Surrogate-model predictions

ML-predicted HSE06 predicts that the nearest-neighbour configuration of one Ti atom in place of a host Hf atom and substitutional Nb on the Hf site in ferroelectric orthorhombic HfO2 has an association energy for Nb_Hf(-1) + Ti_Hf(-1) → Nb_Hf–Ti_Hf(-2) of -0.07 eV.
estimated HSE06 gives the In_Al-H_i complex in α-Al2O3 an energy lowering upon pairing, In_Al(0) + H_i(-1) → In_Al–H_i(-1) of 0.57 eV.